According to ML-r²SCAN, Sr3MgPtO6 in C2/c, no. 15 (calculated at 300 K) has a frequency at 90% cumulative lattice thermal conductivity of 175 cm⁻¹.

At the ML-r2SCAN+U level, Cu3Ni(OH)6I2 in R-3m, no. 166 (calculated at 300 K) shows a frequency at 90% cumulative lattice thermal conductivity of 115 cm⁻¹.

At the ML-r²SCAN level, KBaAl5O9 in P2_1/c, no. 14 (calculated at 300 K) shows a frequency at 90% cumulative lattice thermal conductivity of 498 cm⁻¹.

According to ML-r2SCAN+rVV10, CdSb2 in P41212 (at 300 K) has a frequency at 90% cumulative lattice thermal conductivity of 47.8 cm⁻¹.

According to ML-r²SCAN, Gd3La5O12 in I-43m (at 300 K) has a frequency at 90% cumulative lattice thermal conductivity of 95 cm⁻¹.

According to ML-r²SCAN, Mg2CO4 in Fd-3m, no. 227 (calculated at 300 K) has a frequency at 90% cumulative lattice thermal conductivity of 306 cm⁻¹.

According to ML-r²SCAN, Ca2LaZnGaCuO7 in Imm2, no. 44 (calculated at 300 K) has a frequency at 90% cumulative lattice thermal conductivity of 300 cm⁻¹.

According to ML-r2SCAN+U, MnFeF5 in Cmcm (at 300 K) has a frequency at 90% cumulative lattice thermal conductivity of 294 cm⁻¹.

At the ML-r²SCAN level, BaCu3O6 in Cmmm (at 300 K) shows a frequency at 90% cumulative lattice thermal conductivity of 191 cm⁻¹.

According to ML-r²SCAN, Mg3B2N4 in Ccce, no. 68 (calculated at 300 K) has a frequency at 90% cumulative lattice thermal conductivity of 269 cm⁻¹.

At the ML-r²SCAN level, K2PtSe2 in Immm, no. 71 (calculated at 300 K) shows a frequency at 90% cumulative lattice thermal conductivity of 101 cm⁻¹.

According to ML-r²SCAN, Sm3TeO6(BiO3) in P63 (at 300 K) has a frequency at 90% cumulative lattice thermal conductivity of 150 cm⁻¹.

At the ML-r2SCAN+rVV10 level, Cs3NbO4 in Pnma, no. 62 (calculated at 300 K) shows a frequency at 90% cumulative lattice thermal conductivity of 118 cm⁻¹.

At the ML-r²SCAN level, BaGaH4 in I422, no. 97 (calculated at 300 K) shows a frequency at 90% cumulative lattice thermal conductivity of 97 cm⁻¹.

At the ML-r²SCAN level, ZnP2O6 in Pbcn, no. 60 (calculated at 300 K) shows a frequency at 90% cumulative lattice thermal conductivity of 370 cm⁻¹.

At the ML-r2SCAN+U level, CuSiO3 in R3c (at 300 K) shows a frequency at 90% cumulative lattice thermal conductivity of 220 cm⁻¹.